These calculated values have been blurred a little, so none is exact

Crystal  Space group  Case  Functional  E_C − ε(-1/-2) [eV]
HfO2  Pca21  Si on Hf's site next to Ta on Hf's site  approximate HSE06  0.69